Neural-network predictions for possibly hypothetical materials (not calculations)

compound, symmetry, system, functional, remark, result
"amorphous Ge–Si–Te (8 at.% Ge, 18 at.% Si and 74 at.% Te)", -, -, ML-r2SCAN+rVV10, a learned potential made the glass, formation energy relative to the pure elements 0.05 eV atom⁻¹
monoclinic Na3Mg2P5O16, P2/c, -, ML-r2SCAN+U+rVV10, without LO-TO splitting, maximum zone-center phonon frequency (no LO-TO splitting) 1286 1/cm
orthorhombic scandium orthophosphate, Cmcm, (1 1 2) surface, ML-r2SCAN, -, ionization potential (IP) 7.65 eV
orthorhombic potassium calcium bromide, Pnma, -, ML-r2SCAN+rVV10, without LO-TO splitting, maximum zone-center phonon frequency (no LO-TO splitting) 222 1/cm
orthorhombic Zr9NbMo3W6, Immm, -, ML-r2SCAN, -, ωp 4.89 eV
amorphous Nb68Ta32 oxide, -, -, ML-r2SCAN, a learned potential made the glass, static dielectric constant ε0 22.5
cubic LaLiGe4, Ia-3, -, ML-r2SCAN, -, ωp 1.70 eV
hexagonal CdS (0001)A on a TlErS2 (0001) substrate, -, -, ML-r2SCAN+rVV10, this method failed a lab check, work of separation 0.46 J/m^2